According to ML-r2SCAN and r2SCAN+rVV10, Ba2Mn2PSbO (Pna2_1) has an electronic contribution to the dielectric constant of 9.0.